Output of a DFT surrogate for possibly hypothetical materials (not simulated directly):

ML-r2SCAN+U shifted to the HSE06 gap run on CaNi2Ti2O7 (space group Fmm2, #42) finished: direct absorption onset at α = 10 μm⁻¹ = 4.28 eV
ML-r2SCAN+rVV10 shifted to the HSE06 gap run on La6US12 (space group R-3, #148) finished: direct absorption onset at α = 10 μm⁻¹ = 2.75 eV
ML-r2SCAN shifted to the HSE06 gap run on Rb2GeSe3 (space group P-1, #2) finished: direct absorption onset at α = 10 μm⁻¹ = 3.34 eV
ML-r2SCAN+rVV10 shifted to the HSE06 gap run on KLiZnPo2TePb (space group I-4m2, #119) finished: direct absorption onset at α = 10 μm⁻¹ = 2.05 eV
ML-r2SCAN+rVV10 shifted to the HSE06 gap run on AlAsS3 (space group C2/m, #12) finished: direct absorption onset at α = 10 μm⁻¹ = 3.20 eV
ML-r2SCAN shifted to the HSE06 gap run on Ba3CrO5Br2 (space group Cmcm, #63) finished: direct absorption onset at α = 10 μm⁻¹ = 4.37 eV
ML-r2SCAN shifted to the HSE06 gap run on La5SbPbW4O24 (space group P21) finished: direct absorption onset at α = 10 μm⁻¹ = 4.41 eV
ML-r2SCAN+U shifted to the HSE06 gap run on CoGa2GeO6 (space group C2/c) finished: direct absorption onset at α = 10 μm⁻¹ = 5.17 eV
ML-r2SCAN shifted to the HSE06 gap run on Ba2Pt(CN)4I2 (space group Pmma, #51) finished: direct absorption onset at α = 10 μm⁻¹ = 3.41 eV
ML-r2SCAN shifted to the HSE06 gap run on Ca2LaNbO6 (space group C2/m, #12) finished: direct absorption onset at α = 10 μm⁻¹ = 5.33 eV
ML-r2SCAN+rVV10 shifted to the HSE06 gap run on C22H24CoCr4O8 (space group P-1, #2) finished: direct absorption onset at α = 10 μm⁻¹ = 3.32 eV
ML-r2SCAN shifted to the HSE06 gap run on V2TeO4 (space group Pnma, #62) finished: direct absorption onset at α = 10 μm⁻¹ = 1.61 eV
ML-r2SCAN shifted to the HSE06 gap run on AlNb(AsO4)2(SeO4) (space group Cc, #9) finished: direct absorption onset at α = 10 μm⁻¹ = 5.07 eV
ML-r2SCAN+rVV10 shifted to the HSE06 gap run on KHoPo2 (space group R-3m, #166) finished: direct absorption onset at α = 10 μm⁻¹ = 2.44 eV
ML-r2SCAN+U shifted to the HSE06 gap run on BaCoMo2O8 (space group C2/m) finished: direct absorption onset at α = 10 μm⁻¹ = 4.72 eV
ML-r2SCAN+rVV10 shifted to the HSE06 gap run on Tl2YScO4 (space group P2/m) finished: direct absorption onset at α = 10 μm⁻¹ = 3.46 eV